| crystal | symmetry | method | result |
|---|---|---|---|
| Cs6Na3AlB2P6 | C2/m | ML-HSE | high-frequency dielectric constant ε∞ 4.63 |
| LaScCd2As2O10 | P21/c | ML-r²SCAN | high-frequency dielectric constant ε∞ 3.74 |
| palladium niobium oxide PdNb2O6 | Cc | ML-r²SCAN | high-frequency dielectric constant ε∞ 6.83 |
| C4H7ONICl | P-1 | ML-r²SCAN | high-frequency dielectric constant ε∞ 3.07 |
| Pd3P2S8 | P-3m1 | ML-r²SCAN and r²SCAN+rVV10 | high-frequency dielectric constant ε∞ 6.15 |
| Ti6Sn7O26 | P21/c | ML-r²SCAN | high-frequency dielectric constant ε∞ 5.14 |
| V4O3F9 | C2 | ML-HSE | high-frequency dielectric constant ε∞ 3.64 |
| Tl2Si3O7 | P-421m | ML-r²SCANh | high-frequency dielectric constant ε∞ 3.17 |
| C3H5BrN2O | P21/c | ML-r²SCAN | high-frequency dielectric constant ε∞ 2.84 |
| calcium scandium titanium oxide CaSc2TiO6 | R3 | ML-r²SCAN | high-frequency dielectric constant ε∞ 4.47 |
| Cu2ZrSeS2 | C2/m | ML-r²SCAN | optical dielectric constant calculated with r2SCAN 9.4 |
| Na2(NH3)H2 | Cm | ML-r²SCAN+rVV10 and HSE06 | high-frequency dielectric constant ε∞ 2.29 |